Calculated results with some random noise added

compound, space group, system, theory, remark, result
monoclinic gallium oxide, -, carbon-nitrogen pair (CO–NO), approximate HSE06 hybrid DFT, -, binding energy (positive if they attract) (between neutral defects) 2.32 eV
gallium nitride, -, carbon-fluorine pair (C_Ga–F_i), approximate HSE06 hybrid DFT, C_Ga–F_i can rearrange into a lower defect; F_i can rearrange into a lower defect, binding energy (positive if they attract) (Fermi level at mid-gap) 1.91 eV
cubic Sc2O3, Ia-3, Al on Sc's site next to interstitial H, approximate HSE06 hybrid DFT, Al_Sc–H_i(-1) is lower with its parts further apart, binding energy (positive if they attract) (Al_Sc(0) + H_i(-1) → Al_Sc–H_i(-1)) -0.34 eV
beta-silicon nitride, P6_3/m, boron-silicon pair (BSi–SiN), approximate HSE06 hybrid DFT, B_Si–Si_N(0) can rearrange into a lower defect; B_Si–Si_N can rearrange into a lower defect, binding energy (positive if they attract) (between neutral defects) 4.47 eV
diamond cubic Si, Fd-3m, P on Si's site next to interstitial C, approximate HSE06 hybrid DFT, -, binding energy (positive if they attract) (between neutral defects) 1.45 eV
monoclinic zirconia, -, lanthanum-niobium pair (LaZr–NbZr), approximate HSE06 hybrid DFT, -, binding energy (positive if they attract) (between neutral defects) 3.71 eV
rutile germanium dioxide, P4_2/mnm, gallium-silicon pair (GaGe–SiGe), approximate HSE06 hybrid DFT, -, binding energy (positive if they attract) (Ga_Ge(0) + Si_Ge(0) + h⁺ → Ga_Ge–Si_Ge(+1)) 0.1 eV
alpha-quartz SiO2, P3221, Ge on Si's site next to interstitial H, approximate HSE06 hybrid DFT, -, binding energy (positive if they attract) (Ge_Si(0) + H_i(+1) → Ge_Si–H_i(+1)) 0.34 eV